Values estimated by a neural network for known or invented materials.

At the ML-r²SCAN level, the Ru_As + As_Ru antisite pair in CaRuAs₂ (P4/nmm) (charge: 0) shows a formation energy of a close antisite pair of 2.8 eV.